Machine-learning estimates, not calculations

Crystal; Space group; System; Functional; Result
cubic Sc2O3; Ia-3; P on O's site next to interstitial K; ML-estimated HSE06; binding energy (positive if they attract) (P_O(+3) + K_i(+1) → P_O–K_i(+4)) -0.33 eV
rhombohedral perovskite LaAlO3; -; F on O's site next to Zn on La's site; ML-estimated HSE06; binding energy, neutral complex from neutral partners 5.2 eV
c-Si; -; Bi on Si's site next to Ti on Si's site; estimated HSE06; binding energy (positive if they attract) (Bi_Si(+1) + Ti_Si(0) → Bi_Si–Ti_Si(+1)) 0.21 eV
zircon, ZrSiO4; -; nearest-neighbor pair of N replacing an O atom and Fe substituting for Si; ML-estimated HSE06; association energy for Fe_Si(+1) + N_O(+2) → Fe_Si–N_O(+3) 2.33 eV